Neural-network predictions for materials that may not exist

## Zr–Fe–Co glass (51 at.% Zr, 30 at.% Fe and 19 at.% Co)
ML-DFT (r2SCAN) results
remark: a learned potential made the glass
formation energy: 0.01 eV/atom

## LiHf₂N₃ in C2/m
ML-r²SCAN+rVV10 results
energy of formation: -1.81 eV per atom

## Os(0001) deposited on SiC(101̄0) (4H type)
ML-r²SCAN+rVV10 with HSE06 band edges results
electron barrier: 1.83 eV

## Al₀.₅₆₂₅Ga₀.₄₃₇₅As₀.₉₃₇₅Sb₀.₀₆₂₅/ZnSe heterostructure grown on GaAs(001)
ML-HSE06+SOC results
remark: this method failed a lab check
electron barrier from the first layer into the second: -0.32 eV

## La(111) deposited on rock salt-type TiC(001)
ML-r²SCAN+rVV10 results
remark: this method failed a lab check
work of separation: 2.39 J/m²

## Mo–H glass (62 at.% Mo and 38 at.% H, 1.873 g/cm3)
ML-r²SCAN+rVV10 results
remark: a learned potential made the glass
Young's modulus: 163 GPa

## PbBi₂Se₄ bilayer
ML-r²SCAN+rVV10 results
remark: this method failed a lab check
work of separation: 0.294 J/m²

## Y₆Al₂Bi in Fm3̄m, (311) surface
ML-DFT (PBEsol) results
work function: 3.22 eV

## amorphous Si62La35Sc3 oxynitride with 39% N
ML-DFT (r2SCAN) results
remark: a learned potential made the glass
predicted gap with tail states: 3.19 eV

## La0.5Bi0.5GaO3/KTaO3 on PbSnO3(001)
an ML model of a dielectric-dependent hybrid+SOC results
remark: this method failed a lab check
hole barrier from the first layer into the second: 0.48 eV

## CuLa₇Nb₇SeO₃₂ in P1
ML-r²SCANh results
energy of formation: -3.06 eV per atom

## La₄Cu₃Si₅Bi₄Pt₂ in R3m
ML-DFT (r2SCAN) results
remark: without LO-TO splitting
top optical phonon: 343 cm⁻¹